Approximate values: calculated results with some random noise added.

Note on the (Al_{Sc}–F_{O}) defect complex in bixbyite Sc2O3: binding energy (positive if they attract) (between neutral defects) with approximate hybrid DFT (HSE06) is -0.3 eV.
The approximate hybrid DFT (HSE06) data give the shift of the band offsets (AlAs less GaAs) for Sc_Al or Sc_Ga at the AlAs/GaAs(001) interface (at a coverage of 1.56 × 10¹⁴ atoms cm⁻²) as 0.02 eV.
Modelling Na on Zn's site next to interstitial H in wurtzite ZnO (P63mc) (remark: a level of Na_Zn may be missing) with approximate hybrid DFT (HSE06), one finds that the binding energy (positive if they attract) (between neutral defects) is 3.69 eV.
Next is the Al0.75Ga0.25N/Al0.4375Ga0.5625N heterojunction on AlN(0001) (remark: this method failed a lab check: barrier for holes), where approximate HSE06 + SOC puts the hole barrier from the first layer into the second at -0.17 eV.
